Si2H8C11N6 (Pbca, No. 61) was studied in ML-HSE, where its predicted band gap equals 5.42 eV.

MgYAlTe4 (P-3c1, No. 165) was studied in ML-DD-r2SCANH with spin-orbit coupling, where its predicted band gap equals 1.62 eV.

Within ML-DD-r2SCANH with spin-orbit coupling, BeZnTeSe (R3m, No. 160) is found to have a predicted band gap of 2.80 eV.

Cs6AgCl5 (C2/m) was studied in ML-HSE, where its predicted band gap equals 3.68 eV.

Tb2PtO4 (P-6m2, No. 187) was studied in ML-DD-r2SCANH (remark: 4f levels left out), where its predicted band gap equals 2.86 eV.

ZnAl3As3S (Pmn21, No. 31) was studied in ML-HSEsol, where its predicted band gap equals 2.34 eV.

BaLaAlThO6 (F-43m, No. 216) was studied in ML-HSE, where its predicted band gap equals 5.40 eV.

Within ML-HSE, ordered MgTe0.5Se0.5 (R3m, No. 160) is found to have a predicted band gap of 2.64 eV.